Machine-learning estimates, not calculations

Q: What does surrogate r2SCAN+rVV10 give for cubic YPtSb(110) on top of orthorhombic SrBi₂Ta₂O₉(100)?
A: The work of separation is 1.51 J/m².

Task: estimate the surrogate r2SCAN+rVV10 result for Cmcm HfSi2(021) on I4mm BaSrTi2O6(100) [perovskite (110)] (remark: this method failed a lab check: work of separation).
Answer: work of separation 1.21 J/m²

Task: estimate the surrogate r2SCAN+rVV10 result for tetragonal CaZnF₄(101) on top of orthorhombic InGaN₂(100) [wurtzite (11-20)].
Answer: work of separation 1.37 J/m²

Q: What does surrogate r2SCAN+rVV10 give for Nb(110) on Y2Si2O7(110) (thortveitite structure) (remark: this method failed a lab check: a work of adhesion's change between two substrates)?
A: The work of separation is 1.55 J/m².

Q: What does surrogate r2SCAN+rVV10 give for Fd-3m TiW(100) [bcc (100)] on Pnma NiSi(001)?
A: The work of separation is 4.39 J/m².

Task: estimate the surrogate r2SCAN+rVV10 result for cubic TiC(100) on top of cubic YAg(110).
Answer: work of separation 2.37 J/m²

Q: What does surrogate r2SCAN+rVV10 give for Fm-3m GdSb(100) on P42/mnm SnO2(100) (remark: this method failed a lab check: work of separation)?
A: The work of separation is 1.55 J/m².

Task: estimate the surrogate r2SCAN+rVV10 result for orthorhombic Cr₃C₂(001) on top of tetragonal SrGa₄(112).
Answer: work of separation 2.67 J/m²